Estimated by a model fitted to DFT

According to ML-estimated r2SCAN+rVV10, Cmc21 MoP2(010) on P41212 SiO2(001) (remark: this method failed a lab check: work of separation) has a work of separation of 1.84 J/m².
At the ML-estimated r2SCAN+rVV10 level, Fd-3m ScNi2(111) on P-62m CaAgP(10-10) (remark: this method failed a lab check: work of separation) shows a work of separation of 2.74 J/m².
According to ML-estimated r2SCAN+rVV10, I4/mmm In(101) on Pnma GdScO3(001) (remark: this method failed a lab check: work of separation) has a work of separation of 0.78 J/m².
At the ML-estimated r2SCAN+rVV10 level, a Ru2Si(001)/TiC(100) junction shows a work of separation of 3.02 J/m².
At the ML-estimated r2SCAN+rVV10 level, a CoPt(001)/Ba3In2O6(001) junction (remark: this method failed a lab check: work of separation) shows a work of separation of 0.99 J/m².
According to ML-estimated r2SCAN+rVV10, a MoP(10-10)/Y5Si3(10-10) junction has a work of separation of 2.97 J/m².
According to ML-estimated r2SCAN+rVV10, a PtCoO2(0001)/K(111) junction has a work of separation of 2.83 J/m².
According to ML-estimated r2SCAN+rVV10, a CdCl2(0001)/RbLaSe2(0001) junction has a work of separation of 0.15 J/m².
According to ML-estimated r2SCAN+rVV10, a Ti3InN(100)/Mo(100) junction has a work of separation of 4.58 J/m².
At the ML-estimated r2SCAN+rVV10 level, a MgS(100)/ZrCoBi(110) junction shows a work of separation of 0.89 J/m².
At the ML-estimated r2SCAN+rVV10 level, an In(101)/Ba2Bi2O5(100) junction (remark: this method failed a lab check: work of separation) shows a work of separation of 0.66 J/m².
At the ML-estimated r2SCAN+rVV10 level, a LuS(100)/Bi2SiO5(110) junction (remark: this method failed a lab check: work of separation) shows a work of separation of 1.73 J/m².
At the ML-estimated r2SCAN+rVV10 level, a HfTe2(0001)/MgCu2(110) junction shows a work of separation of 1.15 J/m².
At the ML-estimated r2SCAN+rVV10 level, a hexagonal Co(10-10)/Bi2O2S(110) junction (remark: this method failed a lab check: work of separation) shows a work of separation of 1.6 J/m².
At the ML-estimated r2SCAN+rVV10 level, Fm-3m Co(110) on P21/m ZrTe3(10-1) shows a work of separation of 1.9 J/m².
At the ML-estimated r2SCAN+rVV10 level, an Ag(111)/δ-NbN(100) junction shows a work of separation of 1.48 J/m².
According to ML-estimated r2SCAN+rVV10, a CrO2(101)/BaPdS2(110) junction (remark: this method failed a lab check: work of separation) has a work of separation of 0.91 J/m².
At the ML-estimated r2SCAN+rVV10 level, Pm-3m LaMg(110) on Fm-3m Rb2PtCl6(110) (remark: this method failed a lab check: work of separation) shows a work of separation of 2.31 J/m².
At the ML-estimated r2SCAN+rVV10 level, a tetragonal MoO2(101)/ilmenite-type CaSnO3(0001) junction (remark: this method failed a lab check: work of separation) shows a work of separation of 0.93 J/m².
At the ML-estimated r2SCAN+rVV10 level, a B6As(0001)/hexagonal GaN(0001)B junction shows a work of separation of 4.16 J/m².
At the ML-estimated r2SCAN+rVV10 level, the Si-ended Mo3Si(110)–CuZn(110) interface (remark: this method has passed no lab check, and failed one on pairs that react) shows a work of separation of 2.7 J/m².
According to ML-estimated r2SCAN+rVV10, a TiSi2(010) (Cmcm)/W5Si3(100) junction has a work of separation of 3.64 J/m².
According to ML-estimated r2SCAN+rVV10, a RbDyO2(0001)/PtS2(0001) junction has a work of separation of 0.45 J/m².
At the ML-estimated r2SCAN+rVV10 level, Pm-3m TaIr3(110) on Fm-3m ZrN(100) shows a work of separation of 3.48 J/m².
According to ML-estimated r2SCAN+rVV10, a CaMoO4(001)/Ca2Ta2O7(100) junction has a work of separation of 1.05 J/m².
At the ML-estimated r2SCAN+rVV10 level, a CuInS2(101)/FeAs2(001) junction shows a work of separation of 1.41 J/m².
At the ML-estimated r2SCAN+rVV10 level, a LiC(101)/NdCuS2(001) junction shows a work of separation of 0.49 J/m².
According to ML-estimated r2SCAN+rVV10, a PrH2(110)/Ca3WO6(001) junction (remark: this method failed a lab check: work of separation) has a work of separation of 1.38 J/m².
At the ML-estimated r2SCAN+rVV10 level, a ZrTe2(0001)/Pd3Sn(100) junction shows a work of separation of 1.57 J/m².
According to ML-estimated r2SCAN+rVV10, an AlB2(10-11)/ZnTe(100) junction (remark: this method failed a lab check: work of separation) has a work of separation of 0.67 J/m².
At the ML-estimated r2SCAN+rVV10 level, F-43m NiMnSb(111) on P63/mmc TaS2(0001) shows a work of separation of 2.04 J/m².
At the ML-estimated r2SCAN+rVV10 level, I4/mcm Ni2B(101) on R-3 Y6WO12(01-12) (remark: this method failed a lab check: work of separation) shows a work of separation of 1.4 J/m².